Estimates for ideal, clean interfaces

film of tetragonal YSi₂ (101) on TaN (101̄1) [P6̄m2] / estimated r2SCAN+rVV10 / work of separation 3.1 J m⁻²
Fd-3m Ge(100) on Pnnm In4Se3(010) / estimated r2SCAN+rVV10 / work of separation 0.8 J m⁻²
film of FePt (001) on Hf₂S (0001) / estimated r2SCAN+rVV10 / work of separation 4.8 J m⁻²
film of SrNb₄O₆ (001) on Ni₂In₃ (011̄1) / estimated r2SCAN+rVV10 / work of separation 1.1 J m⁻²
film of CaHCl (001) on Ca₄Al₆O₁₃ (100) / estimated r2SCAN+rVV10 / work of separation 0.5 J m⁻²
film of body-centered cubic W (110) on Ca₄As₂O (103) / estimated r2SCAN+rVV10 (remark: this method failed a lab check: work of separation) / work of separation 2.4 J m⁻²
film of Pt₃Si (110) on SiC₂N₄ (111) / estimated r2SCAN+rVV10 (remark: this method failed a lab check: work of separation) / work of separation 1.1 J m⁻²
film of LaPd₃ (100) on PdCoO₂ (011̄2) / estimated r2SCAN+rVV10 / work of separation 2.7 J m⁻²
film of Cu₃Ge (100) on MoSi₂ (101) / estimated r2SCAN+rVV10 / work of separation 2.7 J m⁻²
film of CoSi (110) on Hf₃Si₂ (110) / estimated r2SCAN+rVV10 / work of separation 4.2 J m⁻²
Pt (001)/Al-terminated Ti₂AlN (0001) interface / estimated r2SCAN+rVV10 (remark: this method has passed no lab check, and failed one on pairs that react) / work of separation 5.4 J m⁻²
Nb (110)/Al-terminated Ti₃AlC₂ (0001) interface / estimated r2SCAN+rVV10 (remark: this method has passed no lab check, and failed one on pairs that react) / work of separation 3.9 J m⁻²